| compound | symmetry | theory | plasmonic quality −ε1/ε2 at 633 nm |
|---|---|---|---|
| Mn2 Pd9 Sb1 | P4/mmm | ML-r²SCAN | 0.15 |
| Pt4PdRh | P4/mmm | ML-r²SCAN | 0.99 |
| Pt11 Rh9 Sn8 Y6 | Pmm2 | ML-r²SCAN | 0.13 |
| Au1 Rh2 Sr5 | I4/mcm | ML-r²SCAN | 0.13 |
| Al3 Cu3 Ge2 Hf12 Nb2 Sn6 | P21/m | ML-r²SCAN | 0.00 |
| In1 Sc1 Y1 | Cmcm | ML-r²SCAN | 0.08 |
| I1 In4 Mo1 | P2/m | ML-r²SCAN | 0.03 |
| Hf5 In1 | C2/m | ML-r²SCAN | 0.17 |
| Ga2 Nb1 Ti5 | P-42m | ML-r²SCAN | 0.12 |
| La1 Mg2 | P63/mmc | ML-r²SCAN | 0.69 |
| Ba5Ir2Au | I4/mcm | ML-r²SCAN | 0.05 |
| N3 Y4 Zn1 | P63/mmc | ML-r²SCAN | 0.13 |
| Hf3 Sb2 Ti1 | Immm | ML-r²SCAN | 0.03 |
| Ag5Au2Zn2 | C2/m | ML-r²SCAN | 2.93 |
| CaLi3Ir | P21/m | ML-r²SCAN | 0.31 |
| Hf1 Pd1 Pt1 | I4mm | ML-r²SCAN | 0.05 |